formula & space group & method & electronic polarizability volume [Å³ per formula unit] \\
\hline
Li3Ba2VN4 & C2/c & ML-r²SCAN & 21.1 \\
MgMnSe2 & P-4m2 & ML-r2SCAN+rVV10 and PBEsol+U & 14.5 \\
Ba1 Cu1 F1 Te1 & P4/nmm, tetragonal & ML-r²SCAN & 13.9 \\
Cs1 La1 Te4 & P4/nbm, tetragonal & ML-r2SCAN and r2SCAN+rVV10 & 40.2 \\
As2 B8 Cd3 P18 Sn6 Zn3 & I-42m, tetragonal & ML-r²SCAN & 77 \\
Na2 O9 S2 V1 & I4cm, tetragonal & ML-HSE & 13.9 \\
Ba3 In6 S1 Te11 & Immm, orthorhombic & ML-HSE & 85 \\
Cu2MnSiOS3 & Cm & ML-r²SCAN & 20.7 \\